README: all listed values are machine-learned estimates of what the stated method would give and should not be cited as calculations or measurements. Some random noise has been added.

Modelling the O interstitial at the interface between Mg and Si(001) (remark: an idealized interface) with estimated r2SCAN, one finds that the segregation energy (negative when the best interface site is more stable than a site inside the semiconductor) is -1.8 eV.
Question: For the vanadium interstitial at an interface site in the Pt2Si/Si(111) stack (remark: an idealized interface), what is the best-site segregation energy (interface minus semiconductor interior) in estimated r2SCAN? Answer: -2.34 eV.
If you need the defect-defect binding energy for hafnon, HfSiO4 with Ru occupying one Hf site sitting right next to Pt at an interstitial site (remark: all defects neutral), estimated HSE06 gives 7.1 eV.
The entry for an extra Zn atom between lattice sites and substitutional Se on the Ge site on neighbouring sites in SiGe, ordered as zinc blende (the real alloy is random) (remark: all defects neutral) records the estimated HSE06 binding energy as 1.2 eV.
Based on estimated r2SCAN+rVV10, the film-substrate work of separation (including relaxation, with the impurity remaining on the surface where it is more stable) for a layer of Pd(111) on a substrate of orthorhombic perovskite-type SrSnO3(001) with Zr at a coverage of 1/4 ML sandwiched between them (remark: this method failed a lab check: a work of adhesion's change between two substrates) is estimated at about 2.7 J/m².
The estimated HSE06 functional places the incremental binding energy (separate cluster and interstitial minus the combined complex, all neutral) for silicon containing an extra Hf atom between lattice sites attached to the vacancy-centred BiV cluster at 2.90 eV.
For Al at an interstitial site adjacent to a substitutional Bi atom in Ge (Fd-3m), the estimated HSE06 neutral-pair binding energy is 0.15 eV.
Turning to the defect formed when a vacant Se site captures Na at an interstitial site in ZnSe (F-43m) (remark: all defects neutral), the estimated HSE06 pairwise binding energy amounts to 1.3 eV.
As for a single Cl interstitial paired with an extra C atom between lattice sites at nearest-neighbour distance in Cu2O (Pn-3m), the neutral-pair binding energy with estimated HSE06 comes out at about 1.9 eV.
If estimated r2SCAN is used for interstitial Ti at the YSi/Ge(110) interface (remark: an idealized interface), the resulting best-site segregation energy is -2.51 eV.
Note on the nearest-neighbour configuration of one Al atom in an interstitial position and Cu at a site normally held by Si in SiGe (F-43m): pair stabilization energy (energy saved by combining two neutral defects into a neutral complex) with estimated HSE06 is 2.40 eV.
Next is an interstitial F atom at the buried interface of EuSi2-covered Ge(110) (remark: an idealized interface), where estimated r2SCAN puts the energy of segregation (dopant at the optimal interface site minus dopant in the semiconductor) at -2.79 eV.
Property: defect binding energy (pair and separate parts all uncharged, positive means bound); system: a single Cu interstitial and substitutional Bi on the Si site in adjacent positions in the Si lattice; estimated HSE06 value: -0.01 eV.
Our estimated HSE06 estimate of the interstitial detachment energy (cost of moving the added interstitial far from the cluster, all species neutral) for the complex formed when the Li_i defect joins a cluster of two Sn substituted next to a vacancy in Si is 1.1 eV.
We consider one Nb atom in an interstitial position and Pt at a site normally held by Ge in adjacent positions in the SiGe lattice, for which the estimated HSE06 neutral-pair binding energy is 1.9 eV.
For reference, the estimated HSE06 total complex binding energy (summed formation energies of the neutral constituents minus that of the neutral cluster) for a complex of one vacancy and three Be on adjoining lattice sites in Si is 4.65 eV.
If estimated HSE06 is used for a complex of substitutional Sn and interstitial Na at nearest-neighbour separation in Ge (Fd-3m) (remark: all defects neutral), the resulting defect-pair binding energy is 0.5 eV.
